Estimates, from a fitted model

# ML-estimated bulk modulus [GPa]; ML-estimated highest phonon frequency [cm⁻¹]; ML-estimated volume per atom [Å³]; ML-estimated shear modulus [GPa]
Sr12Cu3Pt3Se13S5 = 53 283 25.2 25.8
Co1 Mn1 O2 = 158 498 10.57 57
Eu1 Mg2 Rh1 = 51 254 22.5 21.6
Sm1 Ta2 = 101 191 22.4 31.7
KTiSn2O6 [C2/c] = 113 841 13.64 61
La1 P1 Pd1 S1 = 93 343 20.3 38.2
Ba2 N7 = 38.8 2142 17.42 15.7
Y2Se3 = 55 224 27.8 25.8
B6 C3 Nd2 Sc1 = 157 1312 11.09 114
Mg2.9Zn0.1Sb2 = 39.6 254 26.2 15.6
TiSb0.5N1.5 = 161 666 12.21 84
AgWNO2 = 105 984 12.83 45.4
Na3 O1 Si2 = 33.6 551 20.3 18.9
La1 Ni3 Pb1 = 98 238 17.52 35.5
In1 Sb1 Ti2 = 98 268 19.93 45.4
Fe1 In3 = 72 248 21.3 47.4